According to ML-DFT-r2SCAN, a neutral Co vacancy in Mn2Co4GaAl in P4/mmm (Co-rich) has a ΔEf of 1.46 eV.
At the ML-r2SCAN+rVV10 level, a neutral F vacancy in Cd2(ScF4)F3 in Pnma (F-rich) shows a ΔEf of 5.31 eV.
At the ML-DFT-r2SCAN level, the neutral point defect v_{N} in N5Zr6 in C2/m, No. 12 (N-rich conditions) shows a ΔEf of 3.68 eV.
According to ML-DFT-r2SCAN, the neutral point defect v_{Hf} in B15CoFe36Hf7 in Im-3m, No. 229 (Hf-rich conditions) has a ΔEf of 4.01 eV.